{"formula": "monoclinic PdSnZn2O6", "sg": "P2_1/m", "xc": "ML-r²SCAN+U", "formation energy [eV/atom]": -1.37}
{"formula": "tetragonal Ni2HfGe2", "sg": "I4/mmm", "xc": "ML-r²SCAN", "formation energy [eV/atom]": -0.47}
{"formula": "tetragonal Ir3NiY2P4", "sg": "P-4m2", "xc": "ML-r²SCAN", "formation energy [eV/atom]": -1.06}
{"formula": "Cu4Sc4Al3", "sg": "I4/mmm", "xc": "ML-r²SCAN", "formation energy [eV/atom]": -0.36}
{"formula": "orthorhombic Ho2GeO4Se", "sg": "Pbcm", "xc": "ML-r²SCAN", "formation energy [eV/atom]": -2.91}
{"formula": "trigonal RuNbHfSe2O11", "sg": "P-3m1", "xc": "ML-r²SCAN+rVV10", "formation energy [eV/atom]": -1.77}
{"formula": "rhombohedral Rh10FeMn4Si5", "sg": "R-3m", "xc": "ML-r²SCAN", "formation energy [eV/atom]": -0.74}
{"formula": "cubic BiInAg4", "sg": "F-43m", "xc": "ML-r²SCAN", "formation energy [eV/atom]": 0.09}
{"formula": "monoclinic AgNiSc3", "sg": "P2_1/m", "xc": "ML-r²SCAN", "formation energy [eV/atom]": -0.25}
{"formula": "orthorhombic Au6MoZn", "sg": "Pmm2", "xc": "ML-r²SCAN", "formation energy [eV/atom]": 0.03}
{"formula": "orthorhombic Co2Zn3Al3Ca4", "sg": "Pmma", "xc": "ML-r²SCAN", "formation energy [eV/atom]": -0.23}
{"formula": "monoclinic WTi4C4N", "sg": "C2/m", "xc": "ML-r²SCAN", "formation energy [eV/atom]": -1.02}